These calculated values have been blurred a little, so none is exact.

Using approximate hybrid DFT (HSE06), we find that the E(solute in Ge) − E(solute in Si0.25Ge0.75) for Ga in place of Ge or Si at the interface of Ge on Si0.25Ge0.75(001) (1.59×10¹⁴ per cm²) (remark: the alloy is an ordered stand-in) is about -0.03 eV.
The table lists the approximate hybrid DFT (HSE06) relative solute energy in bulk GaP (solute in bulk Si taken as zero) for Li in an interfacial interstitial site of the GaP/Si(001) heterostructure (at a coverage of 1.69 × 10¹⁴ atoms cm⁻²) as about 0.4 eV.
Approximate DFT (r2SCAN) predicts the E(impurity in Ge) − E(impurity in Si) for B substituting for Ge or Si at the Ge/Si(110) heterointerface (at a coverage of 1.59 × 10¹⁴ atoms cm⁻²) to be about -0.44 eV.
When Cl as an interstitial at the interface of Si on Si0.75Ge0.25(001) (1.66×10¹⁴ per cm²) (remark: the alloy is an ordered stand-in) is treated with approximate DFT (r2SCAN), the E(solute in Si) − E(solute in Si0.75Ge0.25) is 0.07 eV.
Q: What is the approximate hybrid DFT (HSE06) relative solute energy in bulk Si0.75Ge0.25 (solute in bulk Si taken as zero) for substitutional C on Ge or Si sites at the Si0.75Ge0.25/Si(001) interface (at a coverage of 1.69 × 10¹⁴ atoms cm⁻²) (remark: the alloy is an ordered stand-in)? A: about 0.1 eV.
Question: For substitutional Pb on Ge or Si sites at the Si0.5Ge0.5/Si(110) interface (at a coverage of 1.19 × 10¹⁴ atoms cm⁻²) (remark: the alloy is an ordered stand-in), what is the relative solute energy in bulk Si0.5Ge0.5 (solute in bulk Si taken as zero) in approximate hybrid DFT (HSE06)? Answer: about 0.0 eV.
For the relative solute energy in bulk Si0.5Ge0.5 (solute in bulk Ge taken as zero) of Si0.5Ge0.5 on Ge(001) with a substitutional Te impurity (Ge or Si site) at the interface (at a coverage of 1.55 × 10¹⁴ atoms cm⁻²) (remark: the alloy is an ordered stand-in), approximate DFT (r2SCAN) yields about -0.4 eV.
The value we adopt for the approximate DFT (r2SCAN) E(dopant in In0.25Ga0.75As) − E(dopant in GaAs) of silicon sitting on gallium or indium sites where the In0.25Ga0.75As layer meets the underlying GaAs(001) (at a coverage of 1.56 × 10¹⁴ atoms cm⁻²) is about -0.04 eV.
Checked the approximate DFT (r2SCAN) E(dopant in In0.25Ga0.75N) − E(dopant in GaN) for C in place of N at the interface of In0.25Ga0.75N on GaN(0001) (2.85×10¹⁴ per cm²) and got -0.11 eV.
The value we adopt for the approximate hybrid DFT (HSE06) E(dopant in In0.5Ga0.5As) − E(dopant in InP) of Cu_i at the In0.5Ga0.5As/InP(001) heterointerface (at a coverage of 1.43 × 10¹⁴ atoms cm⁻²) is -0.11 eV.
The E(dopant in Al0.25Ga0.75N) − E(dopant in GaN) for germanium sitting on aluminum or gallium sites where the Al0.25Ga0.75N layer meets the underlying GaN(0001) (at a coverage of 2.85 × 10¹⁴ atoms cm⁻²), according to approximate hybrid DFT (HSE06), is 0.03 eV.
With the approximate DFT (r2SCAN) functional, the relative solute energy in bulk Si0.5Ge0.5 (solute in bulk Si taken as zero) for H in an interfacial interstitial site of the Si0.5Ge0.5/Si(111) heterostructure (at a coverage of 1.95 × 10¹⁴ atoms cm⁻²) (remark: the alloy is an ordered stand-in) works out to about -0.02 eV.
What does approximate hybrid DFT (HSE06) give for the E(dopant in Al0.25Ga0.75N) − E(dopant in GaN) of Ge in place of Al or Ga at the interface of Al0.25Ga0.75N on GaN(0001) (2.85×10¹⁴ per cm²)? 0.0 eV.
The E(solute in Ge) − E(solute in Si0.25Ge0.75) that approximate DFT (r2SCAN) assigns to the Ge/Si0.25Ge0.75(001) heterojunction with an interfacial Ge or Si atom replaced by Sb (at a coverage of 1.59 × 10¹⁴ atoms cm⁻²) (remark: the alloy is an ordered stand-in) is about 0.0 eV.
